Surrogate-model predictions

Q: What does ML-estimated HSE06 give for one La atom in place of a host Ca atom as a nearest neighbour of a single Mn atom replacing Ca in fluorite CaF2?
A: The binding energy in the neutral charge state is 2.53 eV.